Estimates for ideal, clean interfaces

Calculations on tetragonal FePt (001) deposited on hexagonal Zn (0001) with ML-predicted r²SCAN+rVV10 yield an interface separation energy of 3.62 J/m^2.